Rough figures, taken from calculations and perturbed at random

crystal	symmetry	case	theory	remark	result
β-gallium oxide	-	Li_Ga-Zr_Ga	approximate HSE	-	binding energy (Li_Ga⁻² + Zr_Ga⁺¹ -> (Li_Ga–Zr_Ga)⁻¹, > 0 is attractive) 0.92 eV
h-boron nitride	P6₃/mmc	Be_B-O_N	approximate HSE	-	binding energy (Fermi level in the middle of the gap, > 0 is attractive) 2.25 eV
fluorite-type calcium fluoride	-	diffusion of interstitial Mo, doubly positive	approximate r²SCAN	r2SCAN's barrier changed by -0.50 eV from the smaller supercell to the larger, so it may not be converged in the cell's size; The program warned of excitonic_instability at the lowest form or on the highest hop, so an electronic state may not be the lowest; At the highest saddle the closed shell isn't the lowest electronic state; If the spin changes on the way, to 2 unpaired electrons, the barrier in r2SCAN in the smaller cell could be as low as 3.77 eV; If the spin changes on the way, to 4 unpaired electrons, the barrier in r2SCAN could be as low as 2.74 eV; If the spin changes on the way, to 4 unpaired electrons, the barrier in HSE06 could be as low as 2.74 eV	three-dimensional migration energy 4.38 eV
diamond cubic Si	Fd-3m	Zn on Si's site next to interstitial F	approximate HSE	-	binding energy (Zn_Si⁻¹ + Fᵢ⁺¹ -> (Zn_Si–Fᵢ)⁰, > 0 is attractive) 1.42 eV
monoclinic hafnium oxide	-	Sn_Hf-Nᵢ	approximate HSE	N_i(-3) can rearrange into a lower defect; the host may rearrange around N_i(-3); N_i can rearrange into a lower defect	binding energy (Sn_Hf⁰ + Nᵢ⁻³ -> (Sn_Hf–Nᵢ)⁻³, > 0 is attractive) 0.38 eV
cubic yttrium oxide	-	F_O-V_O	approximate HSE	-	binding energy (F_O⁺¹ + V_O⁺¹ -> (F_O–V_O)⁺², > 0 is attractive) -0.12 eV
rutile germanium dioxide	-	diffusion of interstitial Fe, triply positive, unpaired electrons: 1	approximate HSE	By the program's test, r2SCAN's top is a crossing of two electronic states, and not a smooth saddle; If the spin changes on the way, to 3 unpaired electrons, the barrier in r2SCAN in the smaller cell could be as low as 1.03 eV; If the spin changes on the way, to 5 unpaired electrons, the barrier in r2SCAN could be as low as 0.42 eV; In HSE06 the form with 5 unpaired electrons is 0.19 eV lower, and its own barrier is 0.32 eV	migration barrier Em in the [0 0 1] direction 1.56 eV
anatase titanium dioxide	I4₁/amd	Al_Ti-N_O	approximate HSE	-	binding energy (Fermi level at the conduction band minimum, > 0 is attractive) -0.43 eV
wurtzite gallium nitride	-	Li_Ga-Hᵢ	approximate HSE	-	binding energy (Fermi level at the conduction band minimum, > 0 is attractive) 2.08 eV
BAs	F-43m	Fe migration by the interstitial mechanism, zinc-blende, charge 0, unpaired electrons: 2	approximate HSE	-	three-dimensional migration energy 2.72 eV
α-quartz silica	P3₂21	Zr_Si-Naᵢ	approximate HSE	the host may rearrange around Zr_Si–Na_i(-1); the host may rearrange around Na_i(-1)	binding energy (Zr_Si⁰ + Naᵢ⁻¹ -> (Zr_Si–Naᵢ)⁻¹, > 0 is attractive) 1.48 eV
CuAu-I ordered InGaAs₂	-	Zn_Ga-V_As, modeled as an ordered alloy	approximate HSE	-	binding energy (Zn_Ga⁻¹ + V_As⁺¹ + 2 h⁺ -> (Zn_Ga–V_As)⁺², > 0 is attractive) 0.89 eV
zinc-blende InP	F-43m	Si on In's site next to a vacancy of In	approximate HSE	Si_In–v_In can rearrange into a lower defect	acceptor ionization energy (0/-1) -0.09 eV
rutile SnO2	P42/mnm	vacancy of Sn next to interstitial H	approximate HSE	v_Sn–H_i can rearrange into a lower defect	ε(-2/-3) − Ev 1.47 eV
4H-silicon carbide	-	P_Si-Nᵢ	approximate HSE	N_i can rearrange into a lower defect	binding energy (Fermi level at the valence band maximum, > 0 is attractive) -0.58 eV
A-lanthanum oxide	-	Sr_La-Zr_La	approximate HSE	the host may rearrange around Sr_La–Zr_La(+1)	binding energy (Sr_La⁰ + Zr_La⁺¹ -> (Sr_La–Zr_La)⁺¹, > 0 is attractive) -0.01 eV
HfZrO4	Pc	W on Hf's site next to interstitial H, an ordered alloy	approximate HSE	some electrons of W_Hf–H_i(-3) may be the host's own	binding energy (W_Hf⁻² + Hᵢ⁻¹ -> (W_Hf–Hᵢ)⁻³, > 0 is attractive) 0.55 eV
zinc blende SiGe	F4̄3m	C_Si-Hᵢ, modeled as an ordered alloy	approximate HSE	C_Si–H_i(+1) can rearrange into a lower defect; C_Si–H_i can rearrange into a lower defect	ε(+1/0) − Ev 0.04 eV
ZB gallium arsenide	-	Mg_Ga-Si_As	approximate HSE	-	binding energy (Mg_Ga⁻¹ + Si_As⁻¹ -> (Mg_Ga–Si_As)⁻², > 0 is attractive) -1.06 eV
monoclinic ZrO2	P21/c	Nb on Zr's site next to a vacancy of O	approximate HSE	-	ε(-2/-3) − Ev 5.82 eV
wurtzite beryllium oxide	P6₃mc	F_O-Li_Be	approximate HSE	-	binding energy (F_O⁻¹ + Li_Be⁻¹ -> (F_O–Li_Be)⁻², > 0 is attractive) -0.83 eV
bixbyite indium oxide	Ia3̄	Ti_In-Oᵢ	approximate HSE	-	binding energy (Fermi level in the middle of the gap, > 0 is attractive) 0.53 eV
rhombohedral perovskite lanthanum aluminate	-	Hf_Al-Sr_La	approximate HSE	-	binding energy (Fermi level in the middle of the gap, > 0 is attractive) 0.35 eV
TaC	Fm-3m	Cu migration by the vacancy mechanism, rock-salt, on Ta's site, paired with a vacancy of Ta	approximate r²SCAN	-	three-dimensional migration energy 4.06 eV
beta-Si3N4	P63/m	C on N's site next to Ge on Si's site	approximate HSE	-	acceptor ionization energy (0/-1) 2.05 eV
zinc blende ZnTe	-	diffusion of interstitial Au, singly negative	approximate r²SCAN	-	three-dimensional migration energy 0.91 eV
α-Al2O3	R-3c	Zr on Al's site next to Zr on Al's site	approximate HSE	-	ε(-1/-2) − Ev 7.86 eV
orthorhombic yttrium fluoride	-	diffusion of interstitial Sb, triply positive	approximate HSE	-	migration barrier Em in the [0 1 0] direction 1.76 eV
monoclinic IGZO	P2/m	Sn_In-Sn_In, modeled as an ordered alloy	approximate HSE	-	binding energy (neutral defects, > 0 is attractive) -0.31 eV
tetragonal hafnium silicate	I4₁/amd	N_O-V_O	approximate HSE	-	binding energy (N_O⁻¹ + V_O⁻² -> (N_O–V_O)⁻³, > 0 is attractive) -0.26 eV
garnet YAG	-	diffusion of interstitial W, doubly positive, unpaired electrons: 2	approximate r²SCAN	-	three-dimensional migration energy 0.94 eV
wurtzite aluminum nitride	-	diffusion of interstitial Cr, triply positive, unpaired electrons: 3	approximate r²SCAN	-	energy barrier for migration within the (0 0 1) plane 2.39 eV